To the reader: each result here is what a machine-learned model estimates the named functional would give, not a calculation or measurement. Some random noise has been added.

In the ML-estimated HSE06 description of the gallium-silicon pair (GaIn–SiIn) in zinc-blende InP, the complex binding energy (positive means attraction) for neutral defects is about 0.3 eV.
The binding energy of the complex for neutral defects (energy cost of separating the pair) obtained with ML-estimated HSE06 for a Bi–Cd defect pair (Bi<sub>Ge</sub>–Cd<sub>Ge</sub>) in zinc-blende Si<sub>0.5</sub>Ge<sub>0.5</sub> (F-43m, an ordered alloy) is 1.5 eV.
Turning to lanthanum on a lattice site next to copper in an interstitial position in Si-I, the ML-estimated HSE06 Eb (neutral defects, energy released on pairing) amounts to about 2.2 eV.
For F on Se's site next to interstitial Ta in zinc-blende ZnSe (F-43m), we find the ML-estimated HSE06 E_b (energy cost of separating the pair) for neutral pair from neutral constituents to be about 1.7 eV.
